Rough figures, taken from calculations and perturbed at random

At the approximate HSE06 level, the Cl_O-V_O pair in α-Al2O3 shows a transition level below conduction band (+2/+1) of 4.19 eV.
At the approximate HSE06 level, Sc occupying one Hf site and Ta at a site normally held by Hf on neighbouring sites in monoclinic HfO2 shows a 0/-1 level below the conduction band minimum of 1.06 eV.
According to approximate HSE06, a nearest-neighbor pair of Si in place of one Al atom and Hf substituting for Al in wurtzite AlN (P63mc) has a charge transition level (+1/0) below the conduction band minimum of 0.87 eV.